# Surrogate-model predictions for known or invented materials

We ran ML-r2SCAN with HSE06 band edges on the ZrSi/AlN(10-10) contact (remark: this method failed a lab check) and found that its Schottky barrier to the conduction band is 2.47 eV.

We ran an ML model of a dielectric-dependent hybrid with spin–orbit coupling on the interface of β-(InₓGa₁₋ₓ)₂O₃ (x = 0.25) with β-Al₀.₂₅In₀.₂₅Ga₁.₅O₃, (010) orientation, at the in-plane lattice constant of β-Ga₂O₃ (remark: this method failed a lab check) and found that its CBM of the second layer relative to the first layer is 0.49 eV.